Properties predicted by machine learning for real and hypothetical materials (not calculations)

1. Nd11O24Sm5 [P1]: ML-HSE06 electronic permittivity 3.71